| formula | functional | remark | static relative permittivity εr |
|---|---|---|---|
| Ta22.6Hf6Ba1.5O69.9 glass | ML-DFT (r2SCAN) | a learned potential made the glass | 18 |
| germanium-tellurium-sulfur glass (55 at.% Ge, 23 at.% Te and 22 at.% S) | ML-DFT (r2SCAN) | a learned potential made the glass | 26 |
| Mg47.4Ca5.9O33.6N13.1 glass | ML-DFT (r2SCAN) | a learned potential made the glass | 12 |
| silver-carbon-nitrogen-hydrogen glass (58 at.% Ag, 8 at.% C, 7 at.% N and 27 at.% H, mass density 2.205 g cm⁻³) | ML-DFT (r2SCAN) | a learned potential made the glass | 17 |